Throughout this document, values are a machine-learned model's estimates of what the named functional would produce, not calculations or measurements. Some random noise has been added.

Turning to Pt(111) on pseudobrookite-type Ta3N5(110) with O at a dose of 8.9e14 cm^-2 trapped beneath the film (remark: this method failed its lab check), the ML-estimated r²SCAN+rVV10 interfacial work of separation amounts to about 1.1 J/m².
Estimated relaxed film-substrate work of separation for Pb(001) in contact with C40-type TaSi2(11-21) across an interface containing 5.2 atoms/nm² of F (remark: not checked against measurements) (ML-estimated r2SCAN): about 0.4 J/m².
At the ML-estimated r2SCAN level, the relaxed separation energy per unit area for La(111) on rock salt-type TiN(001) with 9.0 atoms/nm² of B where the two meet (remark: not checked against measurements) is 1.5 J/m².
The ML-estimated r²SCAN+rVV10 data give the impurity-modified work of separation for Y-ended aluminium diboride-type YB2(0001) covered first with Mg at an areal density of 8.5 nm^-2 and then with NiAl(110) (remark: this method has passed no lab check, and failed one on pairs that react) as 2.3 J/m².
For the Cu(111)/BaO-ended cubic perovskite-type BaZrO3(001) junction incorporating an amount of Mn equivalent to 0.15 ML (remark: not checked against measurements), the ML-estimated r2SCAN relaxed interfacial work of separation is 1.3 J/m².
We consider Sr-ended cubic perovskite-type SrMoO3(001) coated with Cu(001), with C at a dose of 2.5e14 cm^-2 at the boundary (remark: not checked against measurements), for which the ML-estimated r2SCAN relaxed separation energy per unit area is 1.1 J/m².
Note that the ML-estimated r2SCAN relaxed interfacial work of separation for ilmenite-type ZnTiO3(0001) covered first with 7.9 atoms/nm² of H and then with Ir(111) (remark: not checked against measurements) is about 0.56 J/m².
Estimated separation energy per unit area (after relaxation, impurity kept on the side that minimizes the energy) for a film of Ag(111) on spinel-type MgAl2O4(001) with 8.4 Zr atoms per square nanometre at the interface (remark: not checked against measurements) (ML-estimated r2SCAN): 1.4 J/m².
With exchange and correlation described by ML-estimated r²SCAN+rVV10, the relaxed work of adhesion for the Tl(0001)-on-Ga2O3(100) (β-gallia type) interface carrying a sheet density of 8.5e14 P atoms per cm² (remark: this method failed a lab check: a work of adhesion's change between two substrates) is 0.44 J/m².
The work of separation that ML-estimated r2SCAN assigns to an interface holding O at 0.24 monolayer coverage between W(110) and X1 oxyorthosilicate-type La2SiO5(-101) (remark: not checked against measurements) is 0.9 J/m².
If you need the relaxed work of adhesion for Ru(0001) on Si3N4(10-10) (β-silicon nitride type) with F at 9.1 atoms per nm² between them (remark: not checked against measurements), ML-estimated r2SCAN gives 1.0 J/m².
The ML-estimated r2SCAN number for the film-substrate work of separation (including relaxation, with the impurity remaining on the surface where it is more stable) of Ag(001) on TiSi2(111) (C49 type) with 0.54 ML of B trapped beneath the film (remark: not checked against measurements) is 1.38 J/m².
Within the ML-estimated r²SCAN+rVV10 approximation, the relaxed work of separation (impurity left on the energetically preferred surface) for V(110)/rhombohedral perovskite-type LaAlO3(11-20) with S at 1/2 monolayer coverage between film and substrate (remark: this method failed a lab check: a work of adhesion's change between two substrates) takes the value 0.9 J/m².
At the ML-estimated r2SCAN level, the separation energy per unit area (after relaxation, impurity kept on the side that minimizes the energy) for Ta(110) deposited over an amount of C equivalent to 0.22 ML on HfO2(110) (polar orthorhombic hafnia type) (remark: not checked against measurements) is 1.91 J/m².
